Learned estimates of DFT results for known or invented materials (not simulated directly).

Formula, Symmetry, Method, Result
silver(I) chloride, P6_3/mmc, ML-r²SCAN, electronic part of the relative permittivity at the r²SCAN level 3.95
ScLi4SbO6, P-1, ML-r2SCANh, optical dielectric constant 3.32
In2Ca2BaO6, I4mm, ML-HSE, optical dielectric constant 3.74
RbCs2SbCl6, Fm-3m, ML-HSE, optical dielectric constant 2.80
Cr10Rb3OF32, P2/m, ML-HSE, optical dielectric constant 2.41
GaIn2Br3O12, P-1, ML-HSE, optical dielectric constant 3.27
Cd2SrSb2, R-3, ML-r2SCAN and r2SCAN+rVV10, optical dielectric constant 12.8
NbTa5Cs6BrI35, P1, ML-r²SCAN, electronic part of the relative permittivity at the r²SCAN level 5.10
TaAg3O4, P2/c, ML-r2SCANh, optical dielectric constant 5.13
GeTiO(PO4), P-1, ML-r2SCAN+U and HSE06, optical dielectric constant 3.55
Sr2Ge7O16, P-4b2, ML-HSE, optical dielectric constant 3.04
Cu7Y6O19, Cm, ML-r²SCAN, optical dielectric constant 8.4
AlScLa2O6, Pbca, ML-r²SCAN, optical dielectric constant 4.55
UCrHg2O8, Cmmm, ML-r2SCANh, optical dielectric constant 5.50
HfTi2O6, C2/c, "ML-HSE06, on the structure from r2SCAN", ion-clamped dielectric constant from the HSE06 hybrid functional 5.04
SnMnCdO4, P4_122, ML-HSE, optical dielectric constant 3.88
dwornikite (NiSO4·H2O), -, ML-HSE, optical dielectric constant 2.72
ZnCl2, P42/nmc, ML-HSE, optical dielectric constant 2.98
W3Si2O13, P1, ML-HSE, optical dielectric constant 3.84
BiSnCuSc2S5, Cc, ML-r2SCAN and r2SCAN+rVV10, optical dielectric constant 10.8
AlBe2MgP3, P6_3mc, ML-HSE, optical dielectric constant 8.4
In2GeS4, Pnma, ML-HSE, optical dielectric constant 7.53
NH3AlH3, Cmc2_1, ML-r²SCAN, electronic part of the relative permittivity at the r²SCAN level 2.56
Bi3Cu2In3Tl2Te9Se8, Ama2, ML-r2SCAN and r2SCAN+rVV10, optical dielectric constant 13.8